Calculated results with some random noise added

4H-SiC, Al_Si-As_Si pair by approximate HSE06 -> binding energy with pair and constituents neutral 2.57 eV